Estimates, from a fitted model

# ML-estimated specific electrical resistance [μΩ·cm]
NbSb 168
TiNb3.96Co0.04S8 247
ErAsS 166
Ir0.3Rh0.7 5.5
FePtO₂ 9.4
Ta4.6Nb0.4Ge3 115
Ga0.9Sn0.1 19.3
Dy4CoCd 122
CeAgGe3 72
HoPbCu 48.5
In₂Ti₂Hf₃N₃ 84
CoBAsO (P4/nmm) 104
lithium hexaboride (LiB₆) 19.9
Hf₂SrAs₂ 95
RhMnB (Pmma) 115
Hf₃Ca₂Sr₂Ge₅ 99